Machine-learning estimates, not calculations

{"formula": "monoclinic HfO2", "case": "nearest-neighbour pair of a vacancy left by a missing Hf atom and the La_Hf substitutional defect", "xc": "ML-HSE06", "remark": "shallow levels aren't counted", "transition level for -1/-3 relative to the VBM [eV]": 2.14}